Machine-learning estimates, not calculations

## Pm-3m YPt3(100)/R3m InSe(0001) interface
surrogate r2SCAN+rVV10 results
remark: this method failed a lab check: work of separation
W_sep: 1.08 J/m²

## P6/mmm TaB2(10-12) on Pbcn FeAl3Si2(001)
surrogate r2SCAN+rVV10 results
W_sep: 3.53 J/m²

## P4_32_12 ZnP2(001)/P4/nmm Ba2OTe(001) interface
surrogate r2SCAN+rVV10 results
W_sep: 0.67 J/m²

## Fm-3m Al(111)/P-6m2 MoC(10-10) interface
surrogate r2SCAN+rVV10 results
W_sep: 3.77 J/m²

## I4/mmm Mn2Au(001)/P-3m1 CaZn2As2(10-11) interface
surrogate r2SCAN+rVV10 results
remark: this method failed a lab check: work of separation
W_sep: 1.65 J/m²

## P63/mmc Er(10-10) on R-3 ScCl3(0001)
surrogate r2SCAN+rVV10 results
remark: this method failed a lab check: work of separation
W_sep: 0.73 J/m²

## La(111) on top of Mo-terminated Mo2B(001)
surrogate r2SCAN+rVV10 results
remark: this method has passed no lab check, and failed one on pairs that react
W_sep: 3.07 J/m²

## Nb(110) on top of TaB(101)
surrogate r2SCAN+rVV10 results
remark: this method has passed no lab check, and failed one on pairs that react
W_sep: 4.57 J/m²

## Pbam Bi2Al4O9(100)/Pnma LaFeO3(100) interface
surrogate r2SCAN+rVV10 results
W_sep: 0.85 J/m²

## Pd(001) on top of Sr-terminated SrHfO3(010)
surrogate r2SCAN+rVV10 results
remark: this method failed a lab check: a work of adhesion's change between two substrates
W_sep: 1.28 J/m²

## Pnnm Ti2Se(010)/Cmcm InVO4(010) interface
surrogate r2SCAN+rVV10 results
remark: this method failed a lab check: work of separation
W_sep: 3.17 J/m²

## P-6m2 MoP(10-10)/Fm-3m Pd(111) interface
surrogate r2SCAN+rVV10 results
W_sep: 4 J/m²

## Pmmn Cu3Al(001)/P6_3mc GaN(10-10) interface
surrogate r2SCAN+rVV10 results
remark: this method failed a lab check: work of separation
W_sep: 2.19 J/m²

## Im-3m Fe(110)/I4/mmm Na2HgO2(001) interface
surrogate r2SCAN+rVV10 results
remark: this method failed a lab check: work of separation
W_sep: 0.49 J/m²

## P4mm PbTiO3(100)/P2_1/c Ca3WO6(001) interface
surrogate r2SCAN+rVV10 results
W_sep: 2.94 J/m²

## I4/mmm Hf3Te2(001)/Fm-3m GeTe(100) interface
surrogate r2SCAN+rVV10 results
remark: this method failed a lab check: work of separation
W_sep: 0.3 J/m²

## I4_1md NbAs(001)/I-42m Cu2CdSiTe4(103) interface
surrogate r2SCAN+rVV10 results
remark: this method failed a lab check: work of separation
W_sep: 2.53 J/m²

## I4/mcm Hf2Si(211) on Fm-3m Cu(111)
surrogate r2SCAN+rVV10 results
W_sep: 3.45 J/m²

## Fm-3m Pd(110)/P4_2/mnm SnO2(110) interface
surrogate r2SCAN+rVV10 results
remark: this method failed a lab check: work of separation
W_sep: 1.6 J/m²

## Pm-3m YbIn(110)/Pbcn W2C(010) interface
surrogate r2SCAN+rVV10 results
W_sep: 3.31 J/m²

## Pm-3m NdZn(111)/R-3m CdCl2(0001) interface
surrogate r2SCAN+rVV10 results
remark: this method failed a lab check: work of separation
W_sep: 0.99 J/m²

## La(111) on TiSi2(010) (C54 structure)
surrogate r2SCAN+rVV10 results
remark: this method has passed no lab check, and failed one on pairs that react
W_sep: 2.83 J/m²

## P4/mmm TiAl(101) on Pm-3m FeNi3(100)
surrogate r2SCAN+rVV10 results
W_sep: 5.27 J/m²

## AgMg(110) on top of MgTiO3(0001)
surrogate r2SCAN+rVV10 results
remark: this method failed a lab check: a work of adhesion's change between two substrates
W_sep: 1.14 J/m²

## Pnma GaO2H(100) on R-3m B6P(10-11)
surrogate r2SCAN+rVV10 results
W_sep: 3.08 J/m²

## P-3m1 BaMg2P2(0001)/Cmcm CsCuO(110) interface
surrogate r2SCAN+rVV10 results
W_sep: 0.45 J/m²

## Pm-3m HoTl(110)/Fm-3m YH2(111) interface
surrogate r2SCAN+rVV10 results
W_sep: 1.48 J/m²

## P6/mmm MgB2(10-11)/Pm-3n V3Si(100) interface
surrogate r2SCAN+rVV10 results
W_sep: 3.43 J/m²

## P6_3/mmc Os(10-10)/Fm-3m TiC(100) interface
surrogate r2SCAN+rVV10 results
W_sep: 3.9 J/m²

## I4_1/amd TbAsO4(100)/F-43m InAs(110) interface
surrogate r2SCAN+rVV10 results
W_sep: 0.55 J/m²

## TiN(001) on top of B-terminated TaB2(0001)
surrogate r2SCAN+rVV10 results
remark: this method has passed no lab check, and failed one on pairs that react
W_sep: 1.99 J/m²

## I4/m Nb5Te4(110)/Cmcm ZrSi(001) interface
surrogate r2SCAN+rVV10 results
W_sep: 1.36 J/m²